Surrogate-model predictions for possibly hypothetical materials (not simulated directly).

tetragonal Cu₄SnO₄ (P4/mmm, tetragonal) by ML-r2SCAN meta-GGA → C13 86 GPa
Ba2CAl7 (C2/m) by ML-r2SCAN meta-GGA → C13 30 GPa